ML-DFT-r2SCAN gives Ca₃Mg₂Cu₂As₄ [P3̄m1, no. 164] (at 300 K) a lattice thermal diffusivity of 2.24 mm²/s. ML-r²SCAN+U gives ZnTc₂SnO₆ [Cc, no. 9] (at 300 K) a lattice thermal diffusivity of 1.73 mm²/s. ML-r²SCAN+rVV10 gives Sr₃Ga₄TeS₈ [R32, no. 155] (at 300 K) a lattice thermal diffusivity of 0.50 mm²/s. ML-r²SCAN+U predicts that Zn3CuAl8O16 [Pm] (at 300 K) has a lattice thermal diffusivity of 4.3 mm²/s. ML-DFT-r2SCAN gives Ca(SbF₆)F [P1̄, no. 2] (at 300 K) a lattice thermal diffusivity of 0.44 mm²/s. ML-DFT-r2SCAN predicts that Y₄Sc₂TeAs₂O₁₇ [Imma, no. 74] (at 300 K) has a lattice thermal diffusivity of 1.48 mm²/s. ML-r²SCAN+U predicts that MnIrSnO6 [P42nm] (at 300 K) has a lattice thermal diffusivity of 7.3 mm²/s. ML-DFT-r2SCAN predicts that RaNd₂CoS₅ [I4/mcm, no. 140] (at 300 K) has a lattice thermal diffusivity of 0.93 mm²/s.